Output of a DFT surrogate.

Crystal; Symmetry; Case; Functional; Lattice contribution to the thermal conductivity [W/m-K]
Cd2In2SiTe4Se; C2; calculated at 300 K; ML-DFT (r2SCAN); 1.15
CoCrCl6; C2/m; calculated at 300 K; ML-r2SCAN+U; 5.6